Properties predicted by machine learning for real and hypothetical materials (not calculations).

| Compound | Space group | Method | m_h* [mₑ] |
|---|---|---|---|
| K3NbS4 | Pnma | ML-r²SCAN+rVV10 | 2.70 |